ML estimates for known or invented materials:

At the ML-r²SCAN level, CaLuYO4 (space group Pnma, orthorhombic) shows an estimated smallest direct gap including spin–orbit coupling (SOC) of 4.1 eV.
At the ML-r2SCAN+rVV10 level, TeS (space group P1, triclinic) shows an estimated smallest direct gap including spin–orbit coupling (SOC) of 1.1 eV.
At the ML-HSE level, NaZrAgW2NCl15 (space group P21/m) shows an estimated smallest direct gap including spin–orbit coupling (SOC) of 2.1 eV.
At the ML-HSE level, BaPrBS4 (space group P21/m) (remark: 4f levels left out) shows an estimated smallest direct gap including spin–orbit coupling (SOC) of 3.0 eV.
At the ML-r2SCAN+rVV10 level, Cs2YP2S7 (space group C2, monoclinic) shows an estimated smallest direct gap including spin–orbit coupling (SOC) of 2.6 eV.
According to ML-HSE, Rb2Li2ThTe4 (space group P21/c, monoclinic) has an estimated smallest direct gap including spin–orbit coupling (SOC) of 2.0 eV.
At the ML-HSE level, ClI (space group Cmcm) shows an estimated smallest direct gap including spin–orbit coupling (SOC) of 2.5 eV.
According to ML-HSE, BiYO3 (space group Pnma, orthorhombic) has an estimated smallest direct gap including spin–orbit coupling (SOC) of 3.7 eV.
At the ML-r2SCAN+rVV10 level, Cs4Al2CuSn2P8 (space group P-4, tetragonal) shows an estimated smallest direct gap including spin–orbit coupling (SOC) of 0.5 eV.
At the ML-HSE level, Sr3ZnGeWO9 (space group P63mc, hexagonal) shows an estimated smallest direct gap including spin–orbit coupling (SOC) of 4.4 eV.
According to ML-HSE, YVCo2Sb2 (space group Pmn21, orthorhombic) has an estimated smallest direct gap including spin–orbit coupling (SOC) of 1.2 eV.
At the ML-HSE level, Ba8Hf3IrS16 (space group P-43n, cubic) shows an estimated smallest direct gap including spin–orbit coupling (SOC) of 1.0 eV.